Predictions of a model fitted to DFT for possibly hypothetical materials:

CaZnSnS₄ (space group Fdd2) / ML-r2SCAN meta-GGA (remark: without LO-TO splitting) / highest phonon wavenumber at q = 0 (without LO–TO splitting): 382 cm^-1
Fm3̄m Ir (100)/Fm3̄m BaO (100) interface / ML-r2SCAN+rVV10 with HSE06 band edges (remark: this method failed a lab check) / Schottky barrier height for electrons: 1.16 eV